CsNaTlCl5 (R3) was studied in ML-r²SCAN+rVV10, where its hole mass equals 8.4 m_e.
Within ML-r²SCAN+rVV10, without spin-orbit coupling, averaged at 300 K, over all directions, Ca4Sn6Bi5I5 (R-3m) is found to have a mean hole mass of 0.293 mₑ.
Within ML-r2SCAN, zinc copper mercury fluoride (ZnCuHg2F8) (P-1) is found to have a hole mass of 10.2 m_e.
Within ML-r2SCAN, CaCdPH (P63mc) is found to have a hole mass of 0.59 m_e.
Pb4SBr6 (Cm) was studied in ML-r²SCAN, averaged at 300 K, over all directions, where its mean hole mass equals 1.95 mₑ.
Within ML-r²SCAN+rVV10, C24H34O2S2 (Pmn21) is found to have a hole mass of 7.9 m_e.
Rb2KYF6 (R-3m) was studied in ML-r2SCAN, where its hole mass equals 12.0 m_e.
Within ML-r2SCAN, Ac7Y7Np7WO45 (P-1) is found to have a hole mass of 29.3 m_e.
Within ML-r2SCAN, ZnC2 (C2/c) is found to have a hole mass of 0.83 m_e.
Within ML-r2SCAN, sodium lanthanum zirconium oxide (Na3La3ZrO8) (R-3m) is found to have a hole mass of 3.20 m_e.
Within ML-r²SCAN+U+rVV10, MnIn2NiPbI8 (C2/c) is found to have a hole mass of 1.23 m_e.
Within ML-r²SCAN+rVV10, Mo16H8F8I4S2 (P-1) is found to have a hole mass of 4.9 m_e.
potassium titanium vanadium oxide (KTi2VO6) (Pban) was studied in ML-r²SCAN+U, where its hole mass equals 19.1 m_e.
Within ML-r2SCAN, KLu(NH2)4 (P-31m) is found to have a hole mass of 3.5 m_e.
LiVOsSi (F-43m) was studied in ML-r²SCAN+rVV10, where its hole mass equals 0.58 m_e.
Within ML-r²SCAN+rVV10, thallium silver actinium chloride (TlAg2AcCl6) (R-3) is found to have a hole mass of 3.16 m_e.
Within ML-r2SCAN, SnB2O4 (I-4m2) is found to have a hole mass of 1.07 m_e.
NaTm(SO4)2 (P21/m) was studied in ML-r2SCAN, where its hole mass equals 5.8 m_e.
NaCa3CuSO4F7 (C2/c) was studied in ML-r2SCAN, where its hole mass equals 28.8 m_e.
Cd2TiO4 (C2) was studied in ML-r2SCAN, where its hole mass equals 2.64 m_e.
calcium beryllium sulfide (CaBeS2) (P3m1) was studied in ML-HSE06 with spin-orbit coupling where it matters, averaged at 300 K, over all directions, where its mean hole mass in HSE06 equals 0.79 mₑ.
BaSrZnWO6 (I-4) was studied in ML-r²SCAN+U, where its hole mass equals 1.94 m_e.
Ag6Bi3Te4Au3Se8 (Pmn21) was studied in ML-HSE06 with spin-orbit coupling where it matters, averaged at 300 K, over all directions, where its mean hole mass in HSE06 equals 0.52 mₑ.
LaSc3S6 (P21/m) was studied in ML-r2SCAN, where its hole mass equals 0.71 m_e.